Machine-learning estimates, not calculations

Within ML-estimated HSE06, Mg on the Sn sublattice adjacent to Si on the O sublattice in rutile SnO2 (P42/mnm) is found to have a binding energy associated with Mg_Sn(-2) + Si_O(+6) → Mg_Sn–Si_O(+4) of 5.51 eV.
Within estimated r2SCAN, mobile interstitial N carrying total charge +1 in Al2O3 (R-3c) (corundum) is found to have an energy barrier for diffusion (excluding formation) of 2.1 eV.
The 1NN complex of interstitial Mn with a vacancy left by a missing C atom in diamond was studied in ML-predicted HSE06 (remark: shallow levels aren't counted), where its (0/-1) level measured from the valence band maximum equals 3.52 eV.
In on Hf's site next to interstitial vanadium (V, which isn't a vacancy) in HfO2 (Pca21) was studied in ML-estimated hybrid DFT (HSE06), where its binding energy of the complex for In(Hf)[-] + vanadium(i)[3-] → (In(Hf)-vanadium(i))[4-] (> 0 is attractive) equals 0.03 eV.
Within ML-predicted HSE06, interstitial Be diffusion in GaSb (F-43m) (zinc-blende, charge +2) is found to have a migration barrier of 0.5 eV.
Within estimated HSE06, Cd on Ga's site next to Cl on N's site in wurtzite GaN (P63mc) is found to have a neutral binding energy of 3.79 eV.
Within surrogate HSE06, a single Ni interstitial and interstitial F side by side in silicon (remark: shallow levels aren't counted) is found to have a thermodynamic charge transition level (+1/-1) from the valence band of 0.73 eV.
Within ML-estimated r2SCAN, the Co interstitial in the 0 charge state in In2O3 (Ia-3) (bixbyite) is found to have a migration barrier of 0.55 eV.
Within ML-r2SCAN, the K interstitial, q = +1 in litharge-type SnO is found to have a diffusion barrier of 0.63 eV.
Within surrogate HSE06, a defect pair of C-site P and C-site vanadium in 4H-silicon carbide (remark: shallow levels aren't counted) is found to have a transition level above valence band (+1/0) of 2.29 eV.
The Ge_Si-V_Si complex in Si2N2O (Cmc21) was studied in surrogate HSE06, where its association energy for Ge_Si(0) + v_Si(-2) → Ge_Si–v_Si(-2) equals 0.46 eV.
The Sr-on-B substitution in the first coordination shell of interstitial H in cubic BAs (F-43m) was studied in estimated HSE06 (remark: shallow levels aren't counted), where its depth of the +1/0 level below the CBM equals 1.47 eV.
Within ML-HSE06, the nearest-neighbour pair of Sn on the Si sublattice and a single Si vacancy in α-quartz SiO2 is found to have a binding energy (positive if they attract) (between neutral defects) of 1.53 eV.
A complex of In at a Hf site and substitutional Ti on the Hf sublattice in Hf0.5Zr0.5O2 in hafnia's polar orthorhombic form, with Hf and Zr in alternate (001) planes was studied in estimated HSE06 (remark: shallow levels aren't counted), where its thermodynamic +1/0 level above the valence band equals 0.63 eV.
A single Sc atom replacing Be next to a vacant O site in wurtzite BeO was studied in estimated HSE06, where its complex binding energy, Sc_Be(-1) + v_O(-2) → Sc_Be–v_O(-3) equals 4.85 eV.
Ga on O's site next to Ge on Zr's site in monoclinic ZrO2 was studied in ML-estimated HSE06 (remark: shallow levels aren't counted), where its -2/-3 level below the conduction band minimum equals 0.92 eV.
Within ML-HSE06, the Li-on-Ga substitution adjacent to In substituting for Ga in beta-Ga2O3 (C2/m) is found to have a binding energy for In_Ga(0) + Li_Ga(-2) → In_Ga–Li_Ga(-2) of 0.04 eV.
Within ML-estimated HSE06, the Te_O-O_i pair in rutile TiO2 is found to have a complex binding energy, Te_O(0) + O_i(-2) → Te_O–O_i(-2) of 0.33 eV.
The B_Si-C_N pair in β-Si3N4 was studied in ML-estimated HSE06, where its binding energy of the -1 complex equals 0.25 eV.
Within ML-r2SCAN, interstitial N carrying total charge -3 in LaAlO3 (R-3c) (rhombohedral) is found to have a migration barrier of 1.66 eV.
Within ML-estimated HSE06, the Mg_Ge-Na_Ge pair in rutile GeO2 (remark: shallow levels aren't counted) is found to have a transition level above valence band (+1/0) of 0.56 eV.
Within ML-estimated HSE06, a single Ta atom replacing Zn adjacent to one Sb atom in place of a host Zn atom in wurtzite ZnO is found to have a binding energy, neutral complex from neutral partners of 0.07 eV.